Surrogate-model predictions for materials that may not exist (not simulated directly).

Compound; Symmetry; Theory; Remark; Estimated onset above band gap [eV]
RbTbS2; P63/mmc; ML-r2SCAN+rVV10 shifted to the HSE06 gap; 4f levels left out; 0.717
Rb2CdSiS4; I-42m; ML-r2SCAN shifted to the HSE06 gap; -; 0.434
CdAgF5; C2/c; ML-r2SCAN shifted to the HSE06 gap; -; 0.129
Pd2Ti2O11; R-3m; ML-r2SCAN+rVV10 shifted to the HSE06 gap; -; 0.150
AgGaSnTe3; P21/m; ML-r2SCAN+rVV10 shifted to the HSE06 gap; -; 0.310
Zn8Te7Se; F-43m; ML-r2SCAN+rVV10 shifted to the HSE06 gap; -; 0.055
Gd2HgO4; C2/m; ML-r2SCAN+U shifted to the HSE06 gap; -; 0.310
RbAsSe2; Pbca; ML-r2SCAN+rVV10 shifted to the HSE06 gap; -; 0.154
TlCeSiS4; P21/m; ML-r2SCAN+rVV10 shifted to the HSE06 gap; -; 0.140
Sr2CaFe2PdF12; P21/c; ML-r2SCAN shifted to the HSE06 gap; -; 0.067
Be5Al12Fe8Ni5O40; R-3m; ML-r2SCAN shifted to the HSE06 gap; -; 0.301
AgBiSnS3; P21/m; ML-r2SCAN shifted to the HSE06 gap + spin-orbit coupling; -; 0.135